# Surrogate-model predictions for possibly hypothetical materials

Calculations on a V<sub>N</sub><sup>0</sup> center in SrNiN<sub>3</sub> (space group C2/m) (N-rich limit) with ML-DFT-r2SCAN yield an energy of formation of 0.86 eV.